These calculated values have been blurred a little, so none is exact.

Checked the approximate r2SCAN energy barrier for migration along [0 0 1] for In hopping between interstitial positions in polar orthorhombic hafnium(IV) oxide (charge state +1) and got about 0.9 eV.
For reference, the approximate HSE06 migration energy (E_m) for three-dimensional transport for C hopping between interstitial positions in zinc-blende gallium monophosphide (charge state +2) is 1.37 eV.
The approximate r2SCAN data give the migration energy (E_m) for three-dimensional transport for Zr hopping between interstitial positions in rock-salt magnesium monoxide (charge state +2, unpaired electrons: 2) (remark: In r2SCAN a form with the displaced host atom further from the guest, or the host further rearranged, lies up to 0.6 eV below the lowest compact form; If the spin changes on the way, to 0 unpaired electrons, the barrier in r2SCAN could be as low as 0.55 eV; If the spin changes on the way, to 0 unpaired electrons, the barrier in HSE06 could be as low as 0.45 eV) as about 1.2 eV.
For S hopping between interstitial positions in hexagonal boron nitride (charge state 0), the migration barrier in the (0 0 1) plane expected from approximate HSE06 is 0.0 eV.
Estimated migration energy (E_m) for three-dimensional transport for Cr hopping between interstitial positions in zinc-blende ZnTe (charge state 0, unpaired electrons: 4) (remark: The search reached its limit of time before it had tried every likely hop, so a lower path is likelier than usual; In r2SCAN, at the highest saddle, a mostly filled level lies 0.15 eV above the host's conduction edge, so with that method's gap the defect may not hold this charge there; The lowest form's or the saddle's largest moves, in the smaller cell and then in HSE06, add up to over 0.8 Å, so HSE06's value is less sure) (approximate HSE06): about 0.51 eV.
For Ti-vacancy-assisted migration of Ti-site Ga in C54 titanium disilicide, the approximate r2SCAN energy barrier for migration along [1 0 -1] is 3.28 eV.
The energy barrier for migration along [0 1 0] obtained with approximate HSE06 for Co hopping between interstitial positions in orthorhombic yttrium(III) fluoride (charge state +3) (remark: At the highest saddle the closed shell isn't the lowest electronic state; If the spin changes on the way, to 4 unpaired electrons, the barrier in r2SCAN could be as low as 2.11 eV; If the spin changes on the way, to 4 unpaired electrons, the barrier in HSE06 could be as low as 1.87 eV; If the spin changes on the way, to 2 unpaired electrons, the barrier in r2SCAN in the smaller cell could be as low as 2.62 eV) is about 3.0 eV.
For the migration energy (E_m) for three-dimensional transport for Co migration by the interstitial mechanism in ZnS (F-43m, zinc-blende, charge +1, unpaired electrons: 2), the approximate r2SCAN value is 0.3 eV.
Property: migration barrier in the (0 0 1) plane; system: Zn hopping between interstitial positions in wurtzite beryllium monoxide (charge state 0); approximate HSE06 value: about 1.69 eV.
Method: approximate r2SCAN; property: migration energy (E_m) for three-dimensional transport; structure: Pd hopping between interstitial positions in diamond-cubic elemental silicon (charge state 0); value: about 0.43 eV.
Next is C hopping between interstitial positions in ordered ferroelectric Hf0.5Zr0.5O2 (charge state -2), where approximate r2SCAN puts the energy barrier for migration along [1 0 0] at 1.4 eV.
The approximate r2SCAN result for the migration energy (E_m) for three-dimensional transport of Zr migration by the interstitial mechanism in Y3Al5O12 (Ia-3d, garnet, charge +2) (remark: At the highest saddle the closed shell isn't the lowest electronic state; If the spin changes on the way, to 2 unpaired electrons, the barrier in r2SCAN could be as low as 1.94 eV; If the spin changes on the way, to 2 unpaired electrons, the barrier in HSE06 could be as low as 2.12 eV) is 2.49 eV.
